README: all listed values are machine-learned estimates of what the stated method would give and should not be cited as calculations or measurements. Some random noise has been added.

The ML-estimated HSE06 neutral complex binding energy for the nearest-neighbour configuration of Be on the La sublattice and the B_La substitutional defect in La2O3 (P-3m1) is about 0.7 eV.
Note on a layer of Ag(111) on a substrate of Si-ended V3Si(111) (A15 structure) with a sheet density of 4.4e14 F atoms per cm² sandwiched between them (remark: not checked against measurements): relaxed work of separation (impurity left on the energetically preferred surface) with ML-estimated r2SCAN is 0.5 J/m2.
For the nearest-neighbour configuration of the Fe interstitial and a single N atom replacing O in quartz-type GeO2, the pair dissociation energy (energy needed to split the neutral pair into isolated neutral defects) expected from ML-estimated HSE06 is 4.1 eV.
Using ML-estimated HSE06, we find that the binding energy (neutral pair relative to its separate neutral parts, positive if bound) for substitutional Pd on the Si site and Ga substituting for Ge in adjacent positions in the SiGe lattice is 0.5 eV.
The ML-estimated r2SCAN+rVV10 prediction for the impurity-modified work of separation of an overlayer of Tl(0001) on PtCoO2(11-20) (delafossite structure) with 9.2 atoms/nm² of S at the buried interface (remark: this method has passed no lab check, and failed one on pairs that react) is 1.1 J/m2.
Going by ML-estimated HSE06, the pair binding energy (energy of the isolated neutral defects minus that of the neutral pair) for the Se-on-Si substitution paired with an interstitial Cr atom at nearest-neighbour distance in SiGe, ordered as zinc blende (the real alloy is random) should be about 0.1 eV.
The ML-estimated HSE06 value of the binding energy of the added interstitial for interstitial Cr added to the AsV complex in Ge (remark: all defects neutral) is 3.4 eV.
Here the relaxed work of adhesion for the Cu(001)-on-TaN(001) (rock salt structure) interface carrying an amount of Mn equivalent to 1/2 ML (remark: not checked against measurements) is given by ML-estimated r2SCAN as 3.2 J/m2.
Based on ML-estimated r2SCAN+rVV10, the relaxed work of adhesion for the interface between Sc(0001) and TiSi-ended Ti5Si3(0001) (Mn5Si3 structure) containing an amount of Al equivalent to 1.25 ML (remark: this method has passed no lab check, and failed one on pairs that react) is estimated at about 2.7 J/m2.
ML-estimated HSE06 puts the full dissociation energy (cost of separating the cluster into a vacancy and individual dopants, all neutral) for a vacant site bordered by one Mg and one Sb in substitutional positions in germanium at about 3.1 eV.
